ML-r2SCAN gives HfN on Ge(110) an interface energy of 1.37 J/m².
ML-r2SCAN+U gives Sr3CoRhO6 (#15) a formation energy of -2.29 eV per atom.
ML-r2SCAN+rVV10 gives the (221) surface of Ag2CuP2O7 (C2/c) a surface energy of 0.63 J/m².
ML-r2SCAN+rVV10 predicts that In(101) on C-ended W2C(110) (ζ-Fe2N structure) (remark: this method failed a lab check) has a work of separation of 1.75 J/m².
ML-vdW-DF3-opt2 gives LaCu3Se3 (#148) an estimated band gap of 1.01 eV.
ML-RPBE gives the (100) surface plane of MnNiGe2 (#4) an adsorption energy of O by RPBE of 0.56 eV.
ML-r2SCAN+rVV10 gives Cs2SiTe3 (#9) (300 K) an isotopically pure lattice thermal conductivity of 0.246 W/(m K).
ML-r2SCAN with hybrid band edges gives the Tb2O3/GaN interface (remark: a learned potential made the glass; this method failed a lab check; 4f levels left out) an electron barrier of 1.19 eV.
ML-r2SCAN+rVV10 with HSE06 band edges predicts that Co(0001) on ZnAl2O4(001) (spinel structure) has an electron barrier of 2.65 eV.
ML-r2SCAN with HSE06 band edges predicts that the Ti2Pd3–CdS (0001) interface (remark: this method failed a lab check) has an electron barrier of -0.14 eV.
ML-PBEsol gives HoGeTe2 (#123) a formation energy of -0.70 eV per atom.
ML-r2SCAN gives monoclinic Sr2CdWO6 a mean electron effective mass of 2.17 electron masses.